Estimated by a model fitted to DFT

| formula | symmetry | system | functional | remark | result |
|---|---|---|---|---|---|
| α-Al$_2$O$_3$ | - | P–Sn complex (P$_\text{Al}$–Sn$_\text{Al}$) | estimated HSE06 | shallow levels aren't counted | transition level above valence band (+3/+1) 4.18 eV |
| diamond cubic Si | - | Co–H complex (Co$_\text{i}$–H$_\text{i}$) | surrogate HSE06 | - | binding energy (positive if they attract) (Fermi level at the conduction band's bottom) 1.21 eV |
| rhombohedral LaAlO$_3$ | R$\bar{3}$c, No. 167 | Ga interstitial migration, triply positive | surrogate r2SCAN | - | migration barrier 0.89 eV |
| HfO$_2$ | Pca2$_1$, No. 29 | Lu–O complex (Lu$_\text{Hf}$–O$_\text{i}$) | ML-predicted HSE06 | - | binding energy (positive if they attract) (Fermi level at the host's own trapped hole's level) 0.53 eV |
| monoclinic ZrO$_2$ | - | C–Na complex (C$_\text{O}$–Na$_\text{Zr}$) | ML-estimated HSE06 | - | binding energy (positive if they attract) (Fermi level at the conduction band's bottom) -1.84 eV |
| h-BN | - | Ag–Se complex (Ag$_\text{B}$–Se$_\text{N}$) | estimated HSE06 | - | binding energy (positive if they attract) (Fermi level at the valence band's top) 1.16 eV |
| B4 ZnO | - | Ni–S complex (Ni$_\text{Zn}$–S$_\text{O}$) | ML-HSE06 | - | binding energy (positive if they attract) (Ni_Zn(+2) + S_O(0) → Ni_Zn–S_O(+2)) 0.53 eV |
| cubic GaAs | - | S–Y complex (S$_\text{As}$–Y$_\text{Ga}$) | surrogate HSE06 | - | binding energy (positive if they attract) (between neutral defects) 0.33 eV |
| SiC | P63mc | Sr migration by the vacancy mechanism, 4H, on C's site, paired with a vacancy of C, charge +2 | estimated HSE06 | - | migration barrier 4.97 eV |
| wurtzite GaN | P6$_3$mc, No. 186 | Mn–Cl complex (Mn$_\text{Ga}$–Cl$_\text{i}$) | surrogate HSE06 | shallow levels aren't counted | transition level above valence band (+1/0) 1.27 eV |
| α-quartz SiO2 | P3221 | Se on O's site next to interstitial Li | estimated HSE06 | - | binding energy (positive if they attract) (Se_O(0) + Li_i(-1) → Se_O–Li_i(-1)) 1.12 eV |
| ordered Hf$_{0.5}$Zr$_{0.5}$O$_2$ | Pc, No. 7 | Br–Ta complex (Br$_\text{O}$–Ta$_\text{Hf}$), ordered arrangement of the alloy atoms | ML-predicted HSE06 | - | binding energy (positive if they attract) (Br_O(-1) + Ta_Hf(-2) → Br_O–Ta_Hf(-3)) 1.16 eV |